Formula	Theory	Remark	Threshold-voltage change (ΔV_TH) [V]
amorphous SiO2/HfO2 with an oxide layer of 75% La and 25% Rb	ML-r2SCAN	a learned potential made the glass; this method failed a lab check; the HfO2 is largely crystalline	-1.021
amorphous SiO2/HfO2 stack with an oxide layer whose cations are 75% niobium and 25% bismuth	ML-r2SCAN	a learned potential made the glass; this method failed a lab check; the HfO2 is largely crystalline	-0.341
amorphous SiO2/HfO2 stack with an oxide layer whose cations are 75% zirconium and 25% aluminum	ML-r2SCAN	a learned potential made the glass; this method failed a lab check; the HfO2 is largely crystalline	-0.028
amorphous SiO2/HfO2 with an oxide layer of 75% Ba and 25% Sr	ML-r2SCAN	a learned potential made the glass; this method failed a lab check; the HfO2 is largely crystalline	-1.325
amorphous SiO2/HfO2 stack with an oxide layer whose cations are 50% neodymium and 50% lanthanum	ML-r2SCAN	a learned potential made the glass; this method failed a lab check; the HfO2 is largely crystalline	-0.621
amorphous SiO2/HfO2 stack with an oxide layer whose cations are 50% lanthanum and 50% sodium	ML-r2SCAN	a learned potential made the glass; this method failed a lab check; the HfO2 is largely crystalline	-1.200
amorphous SiO2/HfO2 stack with an oxide layer whose cations are 75% barium and 25% lead	ML-r2SCAN	a learned potential made the glass; this method failed a lab check; the HfO2 is largely crystalline	-1.317
stack with Zr oxide between amorphous SiO2 and amorphous HfO2 at a coverage of 10.9×10¹⁴ cations/cm²	ML-r2SCAN	a learned potential made the glass; this method failed a lab check; the HfO2 is largely crystalline	-0.091